| crystal | functional | remark | work of separation [J m⁻²] |
|---|---|---|---|
| Nd2S3(101) covered by rhombohedral Ga2O3(01-12), lattice match 2 | ML-r2SCAN+rVV10 | this method failed a lab check | 1.06 |
| Fm-3m Cs2ZrCl6(111) on P41212 TeO2(110) | ML-r2SCAN+rVV10 | this method failed a lab check | 0.24 |
| R-3m Sr3V2O8(0001) on P21/c Sc2GeO5(100) | ML-r2SCAN+rVV10 | this method failed a lab check | 1.14 |
| LiH(100) covered by WP2(010) | ML-r2SCAN+rVV10 | this method failed a lab check | 0.38 |
| TmMg(110) covered by WN(10-10), lattice match 2 | ML-r2SCAN+rVV10 | this method failed a lab check | 3.14 |
| 4H SiC(10-10) covered by CaO(100) | ML-r2SCAN+rVV10 | this method failed a lab check | 1.48 |
| Fm-3m HfN(100) on P-3m1 SrZn2As2(0001) | ML-r2SCAN+rVV10 | this method failed a lab check | 1.44 |
| tetragonal BaTiO3(110) covered by YIr2(111) | ML-r2SCAN+rVV10 | this method failed a lab check | 2.17 |